# Output of a DFT surrogate for real and hypothetical materials (not calculations)

With ML-r²SCAN+rVV10, we obtain for the cubic Sc3InN(110)/trigonal Se(10-10) interface, lattice match 2 (remark: this method failed a lab check) an ideal work of separation (W_sep) of 3.60 J m⁻².
With ML-r²SCAN+rVV10, we obtain for the Na(110)/TiO2(110) (brookite type) interface (remark: this method failed a lab check) a separation work of 1.36 J m⁻².
Calculations on the Hg0.625Cd0.375Te/Cd0.125Mg0.875Te interface, (001) orientation, at the in-plane lattice constant of Zn0.125Cd0.875Te with ML-HSE06+SOC (remark: this method failed a lab check) yield a valence band offset ΔEv (positive if lower in the second layer) of 0.90 eV.
Calculations on amorphous SiTaScOxNy (Si:Ta:Sc = 69:25:6, O:N = 80:20) with ML-r²SCAN (remark: a learned potential made the glass) yield an estimated bandgap with tail states of 2.77 eV.